{"formula": "Ta(110) on WB(112) (α-MoB structure)", "xc": "ML-r²SCAN+rVV10", "remark": "this method failed a lab check", "work of separation [J/m²]": 5.12}
{"formula": "NiAl(110) on top of C40-type TaSi2(10−11)", "xc": "ML-r²SCAN+rVV10", "remark": "this method failed a lab check", "work of separation [J/m²]": 2.99}
{"formula": "TiN(001) on top of B-terminated aluminium diboride-type AlB2(0001)", "xc": "ML-r²SCAN+rVV10", "remark": "this method failed a lab check", "work of separation [J/m²]": 1.99}
{"formula": "Co(0001) on top of anti-CdI2-type Nb2C(01−11)", "xc": "ML-r²SCAN+rVV10", "remark": "this method failed a lab check", "work of separation [J/m²]": 3.97}
{"formula": "CuAu(101) on top of olivine-type BeAl2O4(101)", "xc": "ML-r²SCAN+rVV10", "remark": "this method failed a lab check", "work of separation [J/m²]": 0.99}
{"formula": "RuAl(110) on Mg2SiO4(100) (olivine structure)", "xc": "ML-r²SCAN+rVV10", "remark": "this method failed a lab check", "work of separation [J/m²]": 0.99}
{"formula": "Sn(100) on top of Si-terminated X1 oxyorthosilicate-type La2SiO5(010)", "xc": "ML-r²SCAN+rVV10", "remark": "this method failed a lab check", "work of separation [J/m²]": 0.54}
{"formula": "Ru(0001) on top of B-terminated aluminium diboride-type AlB2(10−14)", "xc": "ML-r²SCAN+rVV10", "remark": "this method failed a lab check", "work of separation [J/m²]": 4.11}